a-Nb₂O₅–La₂O₃–Al₂O₃ (65 mol% Nb₂O₅, 21 mol% La₂O₃, 14 mol% Al₂O₃)
functional: ML-r2SCAN+rVV10
remark: a learned potential made the glass
formation energy per atom: -3.1 eV atom⁻¹

K2Mo2O7 (P21/c)
functional: ML-r2SCAN
effective hole mass: 7 mₑ

a-SiO₂–SnO₂ (68 mol% SiO₂, 32 mol% SnO₂)
functional: ML-r2SCAN
remark: a learned potential made the glass
ε_s: 6.1

a-Si₀.₈Sc₀.₂O₁.₆₅N₀.₁₆
functional: an ML model of a learned potential
density: 2.5 g cm⁻³

zirconia with a Sc₃Bi overlayer
functional: ML-r2SCAN
remark: a learned potential made the glass
unrelaxed W_sep: 3.6 J/m2

LiCr5C9Se8 (C2/m), (001) surface
functional: ML-r2SCAN
surface energy per unit area: 0.1 J/m2

titanium nitride in contact with gallium nitride (0001)
functional: ML-r2SCAN with HSE06 band edges
remark: this method failed a lab check
Schottky barrier Φ_n: 1.2 eV

tetragonal sodium bismuth tungstate (I-4, No. 82)
functional: ML-r2SCAN
mean κ_lat at 300 K with no phonon–isotope scattering (r2SCAN phonon BTE): 1.3 W/m·K